Machine-learning estimates, not calculations

{"compound": "diamond cubic Si", "system": "complex of Li at an interstitial site and the H interstitial at nearest-neighbour separation", "method": "ML-predicted HSE06", "neutral binding energy [eV]": 1.59}
{"compound": "wurtzite GaN", "system": "complex of a potassium atom occupying a gallium site and a sulfur atom occupying a nitrogen site", "method": "surrogate HSE06", "complex binding energy, K_Ga(-1) + S_N(+1) → K_Ga–S_N(0) [eV]": 0.84}
{"compound": "beta-Ga2O3", "system": "Cl_O-Na_i pair", "method": "estimated HSE06", "binding energy (positive if they attract) (Fermi level at mid-gap) [eV]": -0.34}
{"compound": "4H-SiC", "space_group": "P63mc", "system": "one Si atom in place of a host C atom in the first coordination shell of Mg occupying one Si site", "method": "ML-estimated HSE06", "binding energy (positive if they attract) (Fermi level at mid-gap) [eV]": 0.3}
{"compound": "monoclinic ZrO2", "system": "Fe on Zr's site next to Sr on Zr's site", "method": "ML-predicted HSE06", "fixed-charge binding energy for Fe_Zr(-1) + Sr_Zr(0) → Fe_Zr–Sr_Zr(-1) [eV]": 1.01}
{"compound": "α-Al2O3", "system": "nearest-neighbor pair of a vacancy on the oxygen site and substitutional tellurium on the oxygen sublattice", "method": "estimated HSE06", "fixed-charge binding energy for Te_O(0) + v_O(0) → Te_O–v_O(0) [eV]": 1.11}
{"compound": "α-quartz SiO2", "system": "V_O defect with one Na atom in an interstitial position as its nearest neighbour", "method": "surrogate HSE06", "binding energy for all-neutral constituents [eV]": 1.35}